Estimated by a model fitted to DFT

LaGa₂(0001) (P6/mmm)/Ag(100) (Fm-3m) junction / estimated r2SCAN+rVV10 / work of separation (WoS): 2.05 J m-2
PdCu₃(100) (Pm-3m)/Ru(0001) (P6₃/mmc) junction / estimated r2SCAN+rVV10 / work of separation (WoS): 3.96 J m-2